Surrogate-model predictions

At the ML-r²SCAN+rVV10 level, a film of monoclinic Bi2In4S9(001) on cubic La2Hf2O7(110) shows a work of interfacial separation of 0.89 J/m^2.
At the ML-r²SCAN+rVV10 level, a film of hexagonal WN(0001) on cubic LaPb3(100) shows a work of interfacial separation of 3.51 J/m^2.
At the ML-r²SCAN+rVV10 level, a film of cubic Ba3SnO(110) on cubic PrN(100) (remark: this method failed a lab check: work of separation) shows a work of interfacial separation of 0.52 J/m^2.
At the ML-r²SCAN+rVV10 level, a film of oP10-CrB4(100) on orthorhombic AlO2H(100) (remark: this method failed a lab check: work of separation) shows a work of interfacial separation of 1.12 J/m^2.
At the ML-r²SCAN+rVV10 level, a film of monoclinic Cu2GeSe3(010) on cubic Ca3SnO(110) shows a work of interfacial separation of 1.53 J/m^2.
According to ML-r²SCAN+rVV10, a film of cubic Sc3InN(100) on tetragonal YB4(001) has a work of interfacial separation of 4.13 J/m^2.
At the ML-r²SCAN+rVV10 level, a film of α-Ti3AlC2(0001) on α-BaCu2S2(100) (remark: this method failed a lab check: work of separation) shows a work of interfacial separation of 3.58 J/m^2.
According to ML-r²SCAN+rVV10, Fd-3m CoCr2O4(110) on Pnma CaZrO3(001) has a work of interfacial separation of 2.71 J/m^2.